Estimated by a model fitted to DFT

Ti on Si's site next to interstitial K in HfSiO4 (space group I41/amd) was studied in surrogate DFT-HSE06 (remark: shallow levels aren't counted), where its trap level Et − Ev (2−/3−) equals 6.99 eV.

Within estimated DFT-HSE06, the C–Hf complex (C(i)–Hf(In)) in InP (remark: shallow levels aren't counted) is found to have an acceptor ionization energy (0/−) of 1.33 eV.

The vacancy–La complex (V(In)–La(In)) in monoclinic InGaZnO4 (space group P2/m, #10) (ordered alloy structure) was studied in ML-estimated DFT-HSE06 (remark: shallow levels aren't counted), where its trap level Et − Ev (−/2−) equals 1.44 eV.

The Ti–P complex (Ti(Y)–P(Y)) in cubic Y2O3 (space group Ia-3, #206) was studied in estimated DFT-HSE06 (remark: shallow levels aren't counted), where its trap level Et − Ev (2+/+) equals 3.57 eV.

Within surrogate DFT-HSE06, the Zn–In complex (Zn(Ge)–In(Ge)) in rutile GeO2 (space group P4_2/mnm, #136) (remark: shallow levels aren't counted) is found to have an acceptor ionization energy (0/−) of 0.7 eV.

Within estimated DFT-HSE06, the S–As complex (S(Si)–As(Si)) in 4H-SiC (space group P6_3mc, #186) (remark: shallow levels aren't counted) is found to have a trap level Et − Ev (2+/+) of 1.68 eV.

Within ML-DFT-HSE06, the Ca–Al complex (Ca(W)–Al(W)) in 2H-WS2 (remark: shallow levels aren't counted) is found to have a trap level Et − Ev (2−/3−) of 1.19 eV.

Within estimated DFT-HSE06, the Zn–P complex (Zn(Si)–P(Si)) in β-Si3N4 (space group P6_3/m, #176) (remark: shallow levels aren't counted) is found to have a trap level Et − Ev (+/0) of 0.14 eV.